* Ca7Ti4O13 in P21/c: ML-r2SCAN+U and HSE06 optical dielectric constant 4.52
* ordered ZnHfAs0.5P1.5 in C2, monoclinic: ML-HSE optical dielectric constant 10.3
* Sb2Ni2O7 in R-3m, rhombohedral: ML-HSE optical dielectric constant 4.07
* Nd2Mo4O15 in P-1: ML-HSE06, on the structure from r2SCAN+U optical dielectric constant 3.59
* Ca2BSbPH in Pnma, orthorhombic: ML-r²SCAN electronic part of the relative permittivity at the r²SCAN level 8.1
* AlF3 in P-3c1, trigonal: ML-HSE optical dielectric constant 1.90
* ScSbTe3 in P21/m, monoclinic: ML-r2SCAN and r2SCAN+rVV10 optical dielectric constant 13.5
* Li2Sr2ScGaN4 in P21: ML-r²SCAN electronic part of the relative permittivity at the r²SCAN level 5.47
* Ca3AsP in P21/c, monoclinic: ML-HSE optical dielectric constant 7.37
* SrAl3O(PO4)3 in P21/m, monoclinic: ML-r2SCAN+U and HSE06 optical dielectric constant 2.35
* FeNb2O6 in P43, tetragonal: ML-HSE optical dielectric constant 5.39
* Cd2ZnSbP in Cmc21, orthorhombic: ML-r2SCAN and r2SCAN+rVV10 optical dielectric constant 16.2
* Ra2YF7 in C2/c: ML-r2SCAN0 optical dielectric constant 2.32
* ScUO4 in R3, rhombohedral: ML-r2SCAN+U and HSE06 optical dielectric constant 4.58
* CuBe5O6 in P42/mmc, tetragonal: ML-HSE optical dielectric constant 3.33
* Cd3In3Sb3Se3S2 in Pca21, orthorhombic: ML-r2SCANh optical dielectric constant 8.6
* paraelectric LaGeBO5: ML-r²SCAN electronic part of the relative permittivity at the r²SCAN level 3.45
* Ta3V3BiP3O24 in Imm2, orthorhombic: ML-HSE optical dielectric constant 3.93
* FeV5(PO4)6 in P1, triclinic: ML-r2SCAN+U and HSE06 optical dielectric constant 3.59
* BeGaBO4 in I212121, orthorhombic: ML-r²SCAN optical dielectric constant 3.20
* SrFe2F6 in P-31m, trigonal: ML-r2SCAN+U and HSE06 optical dielectric constant 2.13
* RbAlH4 in R3m, rhombohedral: ML-r²SCAN optical dielectric constant 2.59
* SrZn(CN2)2 in Cmcm, orthorhombic: ML-HSE optical dielectric constant 3.35
* NiTeO4 in Pbcn: ML-r2SCANh optical dielectric constant 4.23
* Pd3As2S6 in Cmm2, orthorhombic: ML-r²SCAN electronic part of the relative permittivity at the r²SCAN level 10.2
* Mg3V2Fe6B6P2O29 in P212121, orthorhombic: ML-HSE optical dielectric constant 3.49
* LaMnSbO6 in P312, trigonal: ML-HSE optical dielectric constant 4.26
* ordered Na1.5Li0.5ZnF4 in P21/c, monoclinic: ML-r²SCAN optical dielectric constant 2.04
* NiIrF6 in R-3: ML-r2SCAN and HSE06 optical dielectric constant 2.85
* Cs5SnBiP2 in P21/c, monoclinic: ML-r²SCAN electronic part of the relative permittivity at the r²SCAN level 6.53
* ordered GeTe0.5Se0.5 in Pm, monoclinic: ML-r²SCAN optical dielectric constant 28.5
* CsLaMgSe3 in Cmcm, orthorhombic: ML-HSE optical dielectric constant 4.38